# Learned estimates of DFT results for real and hypothetical materials (not first-principles results)

ScNi₂(110)/LaSF(101), fit 3
functional: ML-r2SCAN+rVV10
shortest nearest-neighbour distance across the interface: 2.1 Å